compound, space group, method, result
Pt6BFe2, C2/m, ML-DFT-r2SCAN, least unscreened plasma energy over polarisations 3.97 eV
Y2AgSn4Au4, P4/mmm, ML-DFT-r2SCAN, absorption of a small sphere in water (400 to 700 nm) 14.0 μm²/μm³
Cs2WSeBr5, "I4mm, no. 107", ML-r2SCAN+U+rVV10, estimated least direct gap 1.37 eV
CaAg3, P63/mmc, ML-DFT-r2SCAN, permittivity at 633 nm (ε2) 5.8